compound  method  remark  φBn [eV]
CrP₂/diamond(100)  ML-r2SCAN with HSE06 band edges  this method failed a lab check  4.0
HfB₂/Ge(110)  ML-r2SCAN with HSE06 band edges  this method failed a lab check  0.5
W₅Si₃/AlAs(001)  ML-r2SCAN with HSE06 band edges  this method failed a lab check  0.9
Zr3Au on AlGaN2(000-1)  ML-r2SCAN with HSE06 band edges  this method failed a lab check  1.2
Ta₂B/O-terminated diamond(110)  ML-r2SCAN with HSE06 band edges  this method failed a lab check  3.0
NiSi₂/GaN(0001)  ML-r2SCAN with HSE06 band edges  this method failed a lab check  0.5
Zr5Ge3 on diamond(001)  ML-r2SCAN with HSE06 band edges  this method failed a lab check  4.0
Pd₂B/AlGaN₂(0001)  ML-r2SCAN with HSE06 band edges  this method failed a lab check  2.1
NbB2 on Si(110), with segregated N  ML-r2SCAN with HSE06 band edges  this method failed a lab check  0.4
MoAl₅/3C-SiC(100)  ML-r2SCAN with HSE06 band edges  this method failed a lab check  0.5
Nb₂Se₃/F-terminated diamond(111)  ML-r2SCAN with HSE06 band edges  this method failed a lab check  0.9
Ca₅Ag₃/Si(100), with B segregated at the interface  ML-r2SCAN with HSE06 band edges  this method failed a lab check  0.4
PdSb2 on 3C-SiC(001)  ML-r2SCAN with HSE06 band edges  this method failed a lab check  0.6
YRh₂/AlGaN₂(0001̄)  ML-r2SCAN with HSE06 band edges  this method failed a lab check  1.1
La₃Sn₇/Cd₂SeTe(001)  ML-r2SCAN with HSE06 band edges  this method failed a lab check  -0.4
ScRh₃/GaN(0001̄)  ML-r2SCAN with HSE06 band edges  this method failed a lab check  0.2